ML-r2SCAN+rVV10 gives Br4H12LiN2S12 (P-1) an effective mass of electrons of 6.4 m_0.
ML-DFT (r2SCAN) predicts that BaCrO6RuSr (F-43m) has an effective mass of electrons of 1.89 m_0.
ML-r2SCAN+rVV10 gives C11H14O2S (P21) an effective mass of electrons of 5.7 m_0.
ML-r2SCAN+rVV10 gives AcCsSe2 (R-3m) an effective mass of electrons of 0.52 m_0.
ML-HSE06 with spin-orbit coupling where it matters, over all directions predicts that Ga2O4Ra (P6322) has an effective mass of electrons of 0.35 m_0.
ML-DFT (r2SCAN) gives Ba5Br2F20SnZn5 (P3) an effective mass of electrons of 0.84 m_0.
ML-DFT (r2SCAN) predicts that CsHfZrSc3N6 (P63/mmc) has an effective mass of electrons of 0.46 m_0.
ML-DFT (r2SCAN) predicts that Li2MgO4Pb (P2/m) has an effective mass of electrons of 0.46 m_0.
ML-r2SCAN+rVV10 predicts that NiC8H12Se4 (P-1) has an effective mass of electrons of 2.04 m_0.
ML-r2SCAN+rVV10 predicts that CdRaSb2Zn (Imm2) has an effective mass of electrons of 0.209 m_0.
ML-r2SCAN+rVV10 gives N11H10O2 (P21) an effective mass of electrons of 18.9 m_0.
ML-r2SCAN+U+rVV10 gives Br6CrKV (P-31c) an effective mass of electrons of 9.5 m_0.
ML-r2SCAN+rVV10 predicts that Rb2SeSnTe2 (P1) has an effective mass of electrons of 0.77 m_0.
ML-r2SCAN+U gives B2Ca3O6 (C2/c) an effective mass of electrons of 0.70 m_0.
ML-r2SCAN+U predicts that AlGaIn2O6 (R3) has an effective mass of electrons of 0.264 m_0.
ML-DFT (r2SCAN) gives K3Sc(IO3)6 (P-1) an effective mass of electrons of 1.80 m_0.
ML-r2SCAN+rVV10 predicts that Ga28H32CaP2O2 (P-1) has an effective mass of electrons of 0.82 m_0.
ML-r2SCAN+rVV10 predicts that Ba2Ge4KLiTe (P-42m) has an effective mass of electrons of 0.56 m_0.
ML-r2SCAN+rVV10 predicts that CN2OS2 (P212121) has an effective mass of electrons of 5.2 m_0.
ML-DFT (r2SCAN) predicts that F6MgNaRh (P-31c) has an effective mass of electrons of 29 m_0.
ML-DFT (r2SCAN) predicts that AcInO3 (Pnma) has an effective mass of electrons of 0.35 m_0.
ML-r2SCAN+rVV10 predicts that K6Be3SeS3O2 (P21/m) has an effective mass of electrons of 0.42 m_0.
ML-r2SCAN+rVV10 gives Ga7Cl9 (P63/mmc) an effective mass of electrons of 0.87 m_0.
ML-DFT (r2SCAN) gives CrF6Ga3 (P42mc) an effective mass of electrons of 1.39 m_0.